Machine-learning estimates, not calculations

compound & symmetry & system & functional & remark & result \\
\hline
BN & F-43m & S on N's site next to Ta on B's site & ML-predicted HSE06 & shallow levels aren't counted & (0/-1) CTL below the CBM 0.21 eV \\
m-zirconium oxide & - & defect pair of a F interstitial and Mo at the Zr position & ML-HSE06 & shallow levels aren't counted & (0/-1) CTL below the CBM 1.68 eV \\
baddeleyite-type hafnium dioxide & - & defect pair of F at the O position and As at the O position & ML-HSE06 & shallow levels aren't counted & (+6/+4) CTL below the CBM 4.2 eV \\
wurtzite aluminium nitride & #186 & defect pair of Ta at the Al position and P at the Al position & ML-predicted HSE06 & shallow levels aren't counted & (+4/+3) CTL below the CBM 3.07 eV \\
α-quartz germanium oxide & - & defect pair of Mg at the Ge position and In at the Ge position & surrogate HSE06 & shallow levels aren't counted & (0/-1) CTL below the CBM 3.6 eV \\
β-trisilicon tetranitride & - & defect pair of a N vacancy defect and a N vacancy defect & ML-HSE06 & shallow levels aren't counted & (-1/-2) CTL below the CBM 2.3 eV \\
alpha-quartz SiO2 & P3221 & As on Si's site next to P on O's site & surrogate HSE06 & shallow levels aren't counted & (0/-2) CTL below the CBM 1.85 eV \\
elemental silicon-I & - & defect pair of a native Si interstitial and a substitutional Ba impurity & surrogate HSE06 & shallow levels aren't counted & (+2/+1) CTL below the CBM 0.67 eV \\